ML estimates for real and hypothetical materials:

ML-r²SCAN+rVV10 with HSE06 band edges gives RuAl(110) on YVO4(100) (zircon structure) an electron injection barrier of 0.4 eV.
ML-r²SCAN+rVV10 with HSE06 band edges gives Y(0001) on Mg-ended KMgF3(001) (cubic perovskite structure) an electron injection barrier of 2.5 eV.
ML-r²SCAN+rVV10 with HSE06 band edges gives Tl(0001) on a LaScO3(001) substrate an electron injection barrier of 2.4 eV.
ML-r²SCAN+rVV10 with HSE06 band edges predicts that Hf(0001) on a Mg-ended KMgF3(001) substrate has an electron injection barrier of 3.3 eV.
ML-r²SCAN+rVV10 with HSE06 band edges gives Fe(110) on a SrF2(110) substrate an electron injection barrier of 3.2 eV.
ML-r²SCAN+rVV10 with HSE06 band edges predicts that Cu(001) on a BaWO4(101) substrate has an electron injection barrier of 2.4 eV.
ML-r²SCAN+rVV10 with HSE06 band edges gives Ca(001) on a LaScO3(100) substrate an electron injection barrier of 1.2 eV.
ML-r²SCAN+rVV10 with HSE06 band edges predicts that Cu(111) on a ZnAl2O4(001) substrate has an electron injection barrier of 2.6 eV.
ML-r²SCAN+rVV10 with HSE06 band edges predicts that Nb(110) on a Li3PO4(110) substrate has an electron injection barrier of 3.6 eV.
ML-r²SCAN+rVV10 with HSE06 band edges gives Sc(0001) on a KCl(001) substrate an electron injection barrier of 1.1 eV.
ML-r²SCAN+rVV10 with HSE06 band edges gives Au(111) on CaCO3(10−14) (calcite structure) an electron injection barrier of 4.5 eV.
ML-r²SCAN+rVV10 with HSE06 band edges gives Rh(001) on an YAlO3(001) substrate an electron injection barrier of 3.9 eV.
ML-r²SCAN+rVV10 with HSE06 band edges gives TiN(001) on ZnWO4(010) (wolframite structure) an electron injection barrier of 0.2 eV.
ML-r²SCAN+rVV10 with HSE06 band edges gives Y(0001) on a Li2O(111) substrate an electron injection barrier of 3.2 eV.
ML-r²SCAN+rVV10 with HSE06 band edges gives Rh(111) on CaSnO3(001) (orthorhombic perovskite structure) an electron injection barrier of 1.1 eV.
ML-r²SCAN+rVV10 with HSE06 band edges gives NiAl(110) on LiF(110) (rock salt structure) an electron injection barrier of 5.4 eV.
ML-r²SCAN+rVV10 with HSE06 band edges predicts that Tl(0001) on a ZnTiO3(0001) substrate has an electron injection barrier of 1.7 eV.
ML-r²SCAN+rVV10 with HSE06 band edges gives Pd(111) on Ta3N5(110) (pseudobrookite structure) an electron injection barrier of 0.8 eV.
ML-r²SCAN+rVV10 with HSE06 band edges predicts that RuAl(110) on a TiO2-ended BaTiO3(001) substrate has an electron injection barrier of 0.1 eV.
ML-r²SCAN+rVV10 with HSE06 band edges predicts that Ni(001) on a LaAlO3(10−14) substrate has an electron injection barrier of 1.6 eV.
ML-r²SCAN+rVV10 with HSE06 band edges gives Pd(111) on a LiGaO2(100) substrate an electron injection barrier of 2.3 eV.
ML-r²SCAN+rVV10 with HSE06 band edges predicts that RuAl(110) on a Ta2O5(111) substrate has an electron injection barrier of 1.1 eV.
ML-r²SCAN+rVV10 with HSE06 band edges predicts that Ir(111) on Si3N4(10−10) (α-silicon nitride structure) has an electron injection barrier of 4.4 eV.
ML-r²SCAN+rVV10 with HSE06 band edges predicts that Ru(0001) on a Li2SiO3(100) substrate has an electron injection barrier of 3.3 eV.
ML-r²SCAN+rVV10 with HSE06 band edges predicts that TiAl(101) on a MgWO4(010) substrate has an electron injection barrier of 0.4 eV.
ML-r²SCAN+rVV10 with HSE06 band edges predicts that Ni(111) on a corundum-type In2O3(11−20) substrate has an electron injection barrier of -0.4 eV.
ML-r²SCAN+rVV10 with HSE06 band edges gives Pd(111) on Ta2O5(111) (B-type pentoxide structure) an electron injection barrier of 1.7 eV.
ML-r²SCAN+rVV10 with HSE06 band edges predicts that Zr(0001) on a LaScO3(100) substrate has an electron injection barrier of 1.3 eV.
ML-r²SCAN+rVV10 with HSE06 band edges gives Cu3Au(111) on a LaScO3(010) substrate an electron injection barrier of 3.4 eV.
ML-r²SCAN+rVV10 with HSE06 band edges gives Bi(0001) on CaWO4(112) (scheelite structure) an electron injection barrier of 1.3 eV.
ML-r²SCAN+rVV10 with HSE06 band edges gives La(001) on an YF3(001) substrate an electron injection barrier of 2.6 eV.
ML-r²SCAN+rVV10 with HSE06 band edges predicts that Cu(111) on a β-silicon nitride-type Si3N4(0001) substrate has an electron injection barrier of 3.8 eV.